Estimates for ideal, clean interfaces

Task: estimate the ML-estimated r²SCAN+rVV10 result for Im-3m W(110) on Fm-3m Ni(111).
Answer: interface separation energy 5.57 J/m2

Q: What does ML-estimated r²SCAN+rVV10 give for SrHfO3 (101) [Pnma] with a ZrOS (100) [P213] overlayer?
A: The interface separation energy is 2.3 J/m2.

Q: What does ML-estimated r²SCAN+rVV10 give for Pm-3m TaIr3(111) on Fm-3m Na2S(111) (remark: this method failed a lab check: work of separation)?
A: The interface separation energy is 0.72 J/m2.

Task: estimate the ML-estimated r²SCAN+rVV10 result for Pt3Sn(111) on Ga2O3(010) (β-gallia structure) (remark: this method failed a lab check: a work of adhesion's change between two substrates).
Answer: work of interfacial separation per unit area 1.68 J/m2

Q: What does ML-estimated r²SCAN+rVV10 give for Zr (10-10) [P63/mmc] with a Cu15Si4 (110) [I-43d] overlayer?
A: The interface separation energy is 3.67 J/m2.

Task: estimate the ML-estimated r²SCAN+rVV10 result for Cmcm CaAg(001) on P6/mmm MgB2(0001).
Answer: interface separation energy 2.93 J/m2

Task: estimate the ML-estimated r²SCAN+rVV10 result for P4/mbm YB4(001) on P4/nmm LiOH(001) (remark: this method failed a lab check: work of separation).
Answer: interface separation energy 2.35 J/m2

Q: What does ML-estimated r²SCAN+rVV10 give for RbN3 (100) [I4/mcm] with a NbGa3 (101) [I4/mmm] overlayer (remark: this method failed a lab check: work of separation)?
A: The interface separation energy is 0.82 J/m2.

Q: What does ML-estimated r²SCAN+rVV10 give for Pb (110) [Fm-3m] with a CoSn2 (101) [I4/mcm] overlayer?
A: The interface separation energy is 1.14 J/m2.

Q: What does ML-estimated r²SCAN+rVV10 give for ReB2 (10−10) with a Pt (111) overlayer (remark: this method has passed no lab check, and failed one on pairs that react)?
A: The work of interfacial separation per unit area is 4.61 J/m2.

Task: estimate the ML-estimated r²SCAN+rVV10 result for HfH2 (101) [I4/mmm] with a HoTl (100) [Pm-3m] overlayer.
Answer: interface separation energy 2.14 J/m2

Task: estimate the ML-estimated r²SCAN+rVV10 result for AlGaAs2 (001) [P-4m2] [zincblende (100)] with a K2Se (110) [Fm-3m] overlayer.
Answer: interface separation energy 0.69 J/m2

Q: What does ML-estimated r²SCAN+rVV10 give for SiO2 (10-10) [P3221] with a NaRhO2 (0001) [R-3m] overlayer?
A: The interface separation energy is 1.59 J/m2.

Q: What does ML-estimated r²SCAN+rVV10 give for ZnTiO3 (10−14) with a NiAl (110) overlayer (remark: this method failed a lab check: a work of adhesion's change between two substrates)?
A: The work of interfacial separation per unit area is 1.71 J/m2.

Task: estimate the ML-estimated r²SCAN+rVV10 result for SrMnO3 (110) [Pm-3m] with a W2C (010) [Pbcn] overlayer (remark: this method failed a lab check: work of separation).
Answer: interface separation energy 3.12 J/m2

Task: estimate the ML-estimated r²SCAN+rVV10 result for Pm-3m CuAu3(100) on P21/c NdS2(010) (remark: this method failed a lab check: work of separation).
Answer: interface separation energy 1.27 J/m2

Task: estimate the ML-estimated r²SCAN+rVV10 result for ZrSe2 (0001) [P-3m1] with an AuSn (0001) [P63/mmc] overlayer (remark: this method failed a lab check: work of separation).
Answer: interface separation energy 0.58 J/m2

Task: estimate the ML-estimated r²SCAN+rVV10 result for CaI2 (0001) [P-3m1] with a RbTmS2 (10-11) [R-3m] overlayer.
Answer: interface separation energy 0.18 J/m2

Q: What does ML-estimated r²SCAN+rVV10 give for P6/mmm AlB2(0001) on P-3m1 BaMg2Sb2(0001) (remark: this method failed a lab check: work of separation)?
A: The interface separation energy is 1.01 J/m2.

Task: estimate the ML-estimated r²SCAN+rVV10 result for Pm-3n V3Ge(100) on Fm-3m Co(111).
Answer: interface separation energy 4.32 J/m2

Task: estimate the ML-estimated r²SCAN+rVV10 result for CrO2 (110) [P42/mnm] with a MoP (0001) [P-6m2] overlayer.
Answer: interface separation energy 3.41 J/m2

Q: What does ML-estimated r²SCAN+rVV10 give for CaSnO3 (010) [Pnma] with a CdS (110) [F-43m] overlayer?
A: The interface separation energy is 0.67 J/m2.

Task: estimate the ML-estimated r²SCAN+rVV10 result for LaGa2 (10-12) [P6/mmm] with a HfMo2 (100) [Fd-3m] overlayer.
Answer: interface separation energy 2.99 J/m2

Q: What does ML-estimated r²SCAN+rVV10 give for P63/mmc Ti(0001) on Pna21 MgGeN2(100) (remark: this method failed a lab check: work of separation)?
A: The interface separation energy is 3.25 J/m2.